Machine-learning estimates, not calculations

compound, system, functional, binding energy of the pair in charge state -3 [eV]
monoclinic HfO2, Sn_Hf substitutional defect with the H interstitial as its nearest neighbour, ML-estimated HSE06, -0.14